Calculated results with some random noise added

| compound | symmetry | system | method | remark | result |
|---|---|---|---|---|---|
| α-quartz SiO2 | - | first-neighbour pair formed by a single Mg atom replacing Si and the Na interstitial | approximate HSE06 | the host may rearrange around Mg_Si–Na_i(+2); the host may rearrange around Mg_Si–Na_i(+1) | transition level above valence band (+2/+1) 0.46 eV |
| molybdenite (MoS2) | P63/mmc | C substituting for S in the first coordination shell of Nb occupying one Mo site | approximate HSE06 | - | binding energy (Fermi level at mid-gap) -0.32 eV |
| diamond-cubic Ge | Fd-3m | Al on Ge's site next to S on Ge's site | approximate HSE06 | - | charge-conserving binding energy for Al_Ge(-1) + S_Ge(+2) → Al_Ge–S_Ge(+1) 1.02 eV |
| β-Ga2O3 | - | nearest-neighbour configuration of the Be-on-Ga substitution and Ti at a site normally held by Ga | approximate HSE06 | the host may rearrange around Be_Ga–Ti_Ga(+2) | binding energy with the Fermi level at the host's own trapped hole's level -0.1 eV |
| bixbyite Sc2O3 | - | nearest-neighbour configuration of a vacant O site and one F atom in place of a host O atom | approximate HSE06 | - | fixed-charge binding energy for F_O(-1) + v_O(-1) + e⁻ → F_O–v_O(-3) -0.14 eV |
| sapphire (Al2O3) | - | first-neighbour pair formed by an interstitial H atom and Si occupying one Al site | approximate HSE06 | - | energy gain upon Si_Al(+1) + H_i(-1) → Si_Al–H_i(0) 0.56 eV |
| wurtzite AlN | P63mc | first-neighbour pair formed by substitutional Y on the Al site and B substituting for Al | approximate HSE06 | - | +1/0 thermodynamic level (from VBM) 0.39 eV |
| BeO | P63mc | Cl on O moving with a neighbouring V_O in charge state +3, wurtzite | approximate r2SCAN | The guest and the vacancy have formal charges of one sign, so they may repel, and be kept together only by the definition | energy barrier for diffusion (excluding formation) (within the (0 0 1) plane) 2.23 eV |
| bixbyite Y2O3 | - | vacancy on the O sublattice and Hf substituting for Y on neighbouring sites | approximate HSE06 | - | +2/+1 charge-state transition energy above the VBM 3.36 eV |
| HfZrO4 | Pc | C_O-Sr_Hf pair, an ordered alloy | approximate HSE06 | C_O–Sr_Hf(+4) may not be converged; the host may rearrange around C_O(+6); C_O(+6) may not be converged | binding energy (positive if they attract) (C_O(+6) + Sr_Hf(-2) → C_O–Sr_Hf(+4)) 2.59 eV |
| rutile TiO2 | - | nearest-neighbor pair of a vacant O site and Al substituting for Ti | approximate HSE06 | sensitive to the host's soft mode | CBM-referenced depth of ε(+1/0) 0.89 eV |
| 4H-SiC | P63mc | vacancy left by a missing Si atom with the O-on-C substitution as its nearest neighbour | approximate HSE06 | v_Si can rearrange into a lower defect | fixed-charge binding energy for O_C(+2) + v_Si(-1) → O_C–v_Si(+1) 2.93 eV |
| hexagonal GaN | - | Cd at a site normally held by Ga immediately neighbouring Ge on the Ga sublattice | approximate HSE06 | - | binding energy (positive if they attract) (Fermi level at the valence band's top) -0.06 eV |
| h-BN | - | complex of B at a N site and O on the N site | approximate HSE06 | - | binding energy of the neutral pair 3.38 eV |
| zircon, ZrSiO4 | - | Mo(i) in charge state +2, unpaired electrons: 2 | approximate HSE06 | - | migration energy (along [0 0 1]) 1.38 eV |
| bixbyite In2O3 | - | complex of nitrogen replacing an oxygen atom and silicon substituting for indium | approximate HSE06 | N_O–Si_In(+5) has rearranged away from the named sites; N_O–Si_In(+5) may not be converged; the host may rearrange around N_O–Si_In(+5) | energy lowering upon pairing, N_O(+4) + Si_In(+1) → N_O–Si_In(+5) 0.3 eV |